Formula & Space group & System & Theory & Remark & Result \\
\hline
tetragonal Mg$_4$ZnIn$_3$ & P4/mmm, No. 123 & - & ML-r2SCAN & - & plasma frequency 8.75 eV \\
monoclinic TlBr$_2$Cl & C2, No. 5 & - & ML-r2SCANh & - & static dielectric constant ε$_0$ 8.8 \\
MnIr3Al4 & Pmmm & - & ML-r2SCAN & - & plasma frequency 3.84 eV \\
Mg2CdO3 & Cmc21 & (100) surface & ML-r2SCAN & - & E$_{surf}$ 1.23 J m⁻² \\
P4/nmm NdOCl(001) grown on P4/mbm Nb$_3$B$_2$(110) & - & - & ML-r2SCAN+rVV10 & this method failed a lab check & W$_{sep}$ 1.23 J m⁻² \\
gold & - & manganese dissolved at low concentration & ML-r2SCAN & - & solution enthalpy referenced to the pure solute element -0.88 eV \\
AlSb/In$_{0.5625}$Al$_{0.4375}$As$_{0.875}$P$_{0.125}$ interface, pseudomorphic on InP(001) & - & - & ML-HSE06+SOC & this method failed a lab check & conduction-band offset (In$_{0.5625}$Al$_{0.4375}$As$_{0.875}$P$_{0.125}$ minus AlSb) -0.41 eV \\
orthorhombic K$_{10}$Mg$_5$Cd$_5$SbSe & Fmm2, No. 42 & (102) face & ML-r2SCAN+rVV10 & - & E$_{surf}$ 0.32 J m⁻² \\